Estimated by a model fitted to DFT

baddeleyite (zirconia), Nb substitutional on Zr paired with a Ta substitutional on Zr by ML-DFT-HSE06 => complex binding energy (positive if bound) for Nb_Zr (q = -1) + Ta_Zr (q = +1) ⇌ (Nb_Zr–Ta_Zr) (q = 0) 0.26 eV